Machine-learning estimates for materials that may not exist (not calculations).

We ran ML-HSE06 + spin-orbit coupling on the junction between InGaAs (In content 81.25%) and SiSn (Sn content 12.5%) (substrate: GaAs(001)) (remark: this method failed a lab check) and found that its electron barrier from the first layer into the second is 0.25 eV.